Estimates for ideal, clean interfaces

| crystal | method | remark | work of separation [J/m²] |
|---|---|---|---|
| orthorhombic SrNbO3(100) deposited on orthorhombic SrRuO3(100) | surrogate r2SCAN+rVV10 | - | 4.13 |
| Im-3m Nb(100) on I4/mcm TlInSe2(110) | surrogate r2SCAN+rVV10 | this method failed a lab check: work of separation | 2.73 |
| cubic SrS(100) deposited on sulvanite-type Cu3TaTe4(100) | surrogate r2SCAN+rVV10 | - | 0.69 |
| Cm InGa3N4(010) [wurtzite (11-20)] on P4/nmm CaHBr(001) | surrogate r2SCAN+rVV10 | - | 0.54 |
| cubic Si(100) deposited on orthorhombic Bi2SiO5(100) | surrogate r2SCAN+rVV10 | - | 3.12 |
| cubic TiRu(111) deposited on cubic LaB6(111) | surrogate r2SCAN+rVV10 | - | 3.01 |
| D03 Fe3Al(110) deposited on orthorhombic PtGe2(110) | surrogate r2SCAN+rVV10 | - | 2.53 |
| orthorhombic Sr2Ta2O7(010) deposited on orthorhombic LaGaO3(110) | surrogate r2SCAN+rVV10 | - | 1.02 |
| Pm-3m LaSn3(110) on P21/m Nb2Se3(10-1) | surrogate r2SCAN+rVV10 | - | 1 |
| half-Heusler VFeSb(110) deposited on orthorhombic PtO2(100) | surrogate r2SCAN+rVV10 | - | 3.46 |
| Fm-3m NbC(100) on I4/mmm WSi2(110) | surrogate r2SCAN+rVV10 | - | 2.69 |
| loellingite FeAs2(010) deposited on hexagonal perovskite Ba5Nb4O15(0001) | surrogate r2SCAN+rVV10 | - | 0.37 |
| fcc Cu(111) deposited on hexagonal Nb4AlC3(0001) | surrogate r2SCAN+rVV10 | - | 4.07 |
| L12 CuAu3(111) deposited on monoclinic MoO2(010) | surrogate r2SCAN+rVV10 | - | 1 |
| cubic LaNi2(100) deposited on cubic SrTe(100) | surrogate r2SCAN+rVV10 | this method failed a lab check: work of separation | 0.94 |
| Pm-3n V3Sn(111) on R-3m NaYS2(0001) | surrogate r2SCAN+rVV10 | this method failed a lab check: work of separation | 1.08 |